Surrogate-model predictions

Crystal, Theory, Work of separation [J m⁻²]
orthorhombic Mo₂C(010) on a cubic LaZn(111) substrate, estimated r²SCAN+rVV10, 3.42
C2/m Pt3Si(10-1) on P-3m1 Ni2In3(0001), estimated r²SCAN+rVV10, 2.85